# Properties predicted by machine learning (not calculations)

ML-r2SCAN with HSE06's shift run on glassy Lu₂O₃–Al₂O₃ (77 mol% Lu₂O₃, 23 mol% Al₂O₃) (remark: a learned potential made the glass; this method failed a lab check) finished: predicted optical band gap (Tauc) = 5.17 eV
ML-r2SCAN with HSE06's shift run on glassy Ge₃₅Si₉S₅₆ (at.%) (remark: a learned potential made the glass; this method failed a lab check) finished: predicted optical band gap (Tauc) = 1.50 eV
ML-r2SCAN with HSE06's shift run on glassy Zn₄₂P₁₇Te₄₁ (at.%) (remark: a learned potential made the glass; this method failed a lab check) finished: predicted optical band gap (Tauc) = 1.30 eV
ML-r2SCAN with HSE06's shift run on glassy (B₂O₃)₀.₃₇₉(BaO)₀.₃₁₇(ZnO)₀.₁₉₃(TiO₂)₀.₁₁ (remark: a learned potential made the glass; this method failed a lab check) finished: predicted optical band gap (Tauc) = 4.57 eV